compound & space group & case & functional & remark & result \\
\hline
Ag3PS4 & Pmn21 & F on S's site & ML-HSE06 & further charges may be stable & acceptor ionization energy (0/-1) 1.45 eV \\
Sc$_5$Sn$_3$/AlAs(001) & - & - & ML-r2SCAN with HSE06 band edges & this method failed a lab check & electron barrier height 0.52 eV \\
P6/mmm ThIr5(0001) on P42/mcm AgTaF6(102) & - & - & ML-r2SCAN+rVV10 with HSE06 band edges & this method failed a lab check & electron barrier height 2.47 eV \\
TiC(100)/NaYS$_2$(0001) interface & - & - & ML-r2SCAN+rVV10 & this method failed a lab check & W$_{sep}$ 0.39 J/m² \\